Output of a DFT surrogate for materials that may not exist (not calculations)

In₃Si on an a-SiO₂ substrate by ML-r2SCAN (remark: a learned potential made the glass; this method failed a lab check) => effective gate work function φm,eff 3.99 eV
WN on top of Si(110), with interfacial Ge by ML-r2SCAN => interface energy per unit area -1.43 J/m²
HfRu on top of SiGe(100) by ML-r²SCAN with HSE06 band edges (remark: this method failed a lab check) => electron barrier height 0.55 eV
MoTc₂C₂ (P6₃/mmc) by ML-r2SCAN => unscreened plasma frequency 4.79 eV
amorphous N oxynitride with 5% N by ML-r2SCAN (remark: a learned potential made the glass) => static k value 7.07
H13C11SeN5O6 (P21/c) by ML-r2SCAN => static εr 4.69
amorphous Si81H19 at 1.953 g/cm³ by ML-r2SCAN (remark: a learned potential made the glass) => static k value 12.3
zinc-blende indium nitride, indium on the nitrogen site by ML-r²SCAN with HSE06 band edges (remark: further charges may be stable) => (0/1+) thermodynamic transition level above the valence band edge 0.48 eV
Zr2Rh on F-terminated diamond(110) by ML-r2SCAN => interface energy per unit area -3.97 J/m²
CrCl₃ (chromium(III) chloride) (C2/c), (101̄)-oriented surface, from the bulk band edges by ML-r²SCAN+U => ionization potential (IP) 7.85 eV
Ni₂MnTi₃(PO₄)₆ (R3) by ML-r²SCAN+U => bulk modulus B 140 GPa
MgSe (magnesium selenide) (Pmmn) by ML-HSE06 => estimated energy band gap 3.58 eV
rhombohedral KPrO₂(0001) grown on emplectite BiCuS₂(001) by ML-r²SCAN+rVV10 with HSE06 band edges (remark: 4f levels left out) => VBO (KPrO₂ relative to BiCuS₂) 0.59 eV
HfSnO₄ (Pmc2₁) by ML-PBE0 (remark: without LO-TO splitting) => ω_max(Γ) 772 cm^-1
AgMnV₂O₇ (R3) by ML-r²SCAN+U+rVV10 => effective mass of electrons 4.0 mₑ
YBi₃S₆ (P2₁/m) by ML-r²SCAN+rVV10 => valence-band hole effective mass 1.21 mₑ
amorphous In₀.₆₇P₀.₂₁Sn₀.₁₂O₁.₇₇ by ML-r²SCAN+rVV10 (remark: a learned potential made the glass) => Young's modulus E 94 GPa
Cs2Rb2RhO4 (C2/m), (001) surface, from the bulk band edges by ML-HSE06 => ionization potential (IP) 2.70 eV
cubic ZnSe(110) on top of hexagonal MoS₂(0001), lattice match 2 by ML-r²SCAN+rVV10 (remark: this method failed a lab check) => work per unit area to separate the interface into two free surfaces 0.23 J/m²
TiV₃Ni₁₂ (P4/mmm) by ML-r2SCAN => unscreened plasma frequency 2.84 eV
Fe₅Sn₆As₄ (C2/m), (Sn_Fe + Fe_Sn) defect complex, charge: 0 by ML-r2SCAN => formation energy of a pair of neighbouring anti-site defects 1.68 eV
Cs2S (Fm-3m) by ML-r²SCAN+rVV10 (remark: without LO-TO splitting) => ω_max(Γ) 136 cm^-1
InGaAs2 (Pmc21), Ge on As's site by ML-r²SCAN with HSE06 band edges (remark: further charges may be stable) => acceptor ionization energy (1-/0) 0.03 eV
VZn (Cmcm), Zn migration by the interstitial mechanism, path: the easiest by ML-r²SCAN on a learned potential's paths => barrier height for migration 0.09 eV